All values below are estimates from a machine-learned model of what the named method would give, not calculations or measurements. Some random noise has been added.

Method: surrogate HSE06; property: pair binding energy; structure: the nearest-neighbour pair of Co at a site normally held by Zr and Bi at a site normally held by O in monoclinic ZrO2 (remark: all defects neutral); value: 4.5 eV.
Surrogate r2SCAN+rVV10 puts the relaxed separation work (lower of the values for leaving the impurity on the film or on the substrate) for the Ag(111)/ZrO2(-111) (baddeleyite structure) interface with 1.2e15 atoms/cm² of Al (remark: this method failed a lab check: a work of adhesion's change between two substrates) at about 1.06 J/m2.
Entry for Sn substituting for Si sitting between the VGe2 film and the SiGe(001) surface (remark: an idealized interface): surrogate r2SCAN segregation energy per atom (most stable interface position minus a position inside the semiconductor) = about -0.40 eV.
With the surrogate r2SCAN functional, the interfacial work of separation for CuPd(110) deposited over 12.4 B atoms per square nanometre on X1 oxyorthosilicate-type La2SiO5(-101) (remark: not checked against measurements) works out to 0.8 J/m².
